Estimates, from a fitted model

Columns: ML-estimated formation enthalpy [eV/atom]; ML-estimated average volume per atom [Å³]
Ce2O7Ti2, -3.64 12.56
NiHBrO, -0.97 13.91
La2O5Re, -3.08 14.68
GdRu3, -0.11 16.77
Cl4Sn, -1.07 31.7
SbPt3, -0.33 16.34
PrFe4.67Ga7.33, -0.32 15.21
Be3Bi2, 0.12 18.75
BrCl3, -0.15 28.9
Al5Tl3, 0.09 21.9
In5V2, -0.01 20.7
EuPd, -0.76 24.8
NiO6P2, -2.20 11.40
La3Na3Nb4O16, -3.09 13.55
BrOY, -3.31 20.2
RhRu2, 0.02 13.57
Ga0.9633Zr0.0097Te, -0.54 30.1
La2SeO4, -2.94 16.49
P2In, -0.23 21.1
Ni8Si, -0.21 10.85
Li4O9Se3, -1.55 12.86
CePt2, -1.05 19.33
I15Rb7Te2, -1.02 45.0
As2Cs3F9, -2.60 21.1